We used a machine-learned model to estimate what the named method would give for every value below; these are not calculations or measurements. Some random noise has been added.

Checked the ML-estimated HSE06 binding energy (positive if they attract) (between neutral defects) for the (O_i–Nb_i) defect complex in α-quartz GeO2 and got 5.5 eV.
For a system consisting of the gold–molybdenum complex (Au(Ti)–Moᵢ) in antiferrodistortive SrTiO₃, the ML-estimated HSE06 E_bind (energy cost of separating the pair) for neutral pair from neutral constituents is 6.3 eV.
Using ML-estimated HSE06, we find that the complex binding energy for neutral pair from neutral constituents (> 0 is attractive) for Cl on O's site next to interstitial Co in alpha-SnO (P4/nmm) is 0.36 eV.
For a zinc–sulfur defect pair (Zn_Al–S_i) in AlAs, we find the ML-estimated HSE06 binding energy (positive if they attract) (between neutral defects) to be 0.75 eV.
Q: What is the ML-estimated HSE06 binding energy (neutral pair from neutral constituents, positive if bound) for a vacancy of W next to Br on S's site in 2H-WS2 (P63/mmc)? A: 1.5 eV.
For a defect pair of a La dopant on a Zn site and O in an interstitial position in cubic ZnS, ML-estimated HSE06 gives the binding energy (positive if they attract) (between neutral defects) as 3.51 eV.
Method: ML-estimated HSE06; property: binding energy (positive if they attract) (between neutral defects); structure: Te on O's site next to interstitial Sc in anatase TiO2 (I41/amd); value: 0.30 eV.
For a system consisting of a nearest-neighbor C_i–C_Al pair in rhombohedral LaAlO3, the ML-estimated HSE06 binding energy (positive if they attract) (between neutral defects) is 5.6 eV.
Here the binding energy (neutral pair relative to its separate neutral parts, positive if bound) for an extra copper atom on the monolayer directly beside the As_Mo substitutional defect in 1L MoTe2 is given by ML-estimated HSE06 as about 2.5 eV.
This section concerns a N interstitial complexed with a F interstitial in rock-salt MgO, whose binding energy (positive if they attract) (between neutral defects) in ML-estimated HSE06 is 1.20 eV.
Estimated binding energy for neutral defects (isolated defects minus complex) for Al(i)-Te(O) in rutile SnO2 (No. 136) (ML-estimated HSE06): about 0.0 eV.
As for an extra zirconium atom on the monolayer and gold at a site normally held by W in adjacent positions in the 1L WS2 lattice, the pairing energy (isolated neutral defects minus neutral pair, positive if bound) with ML-estimated HSE06 comes out at 6.1 eV.
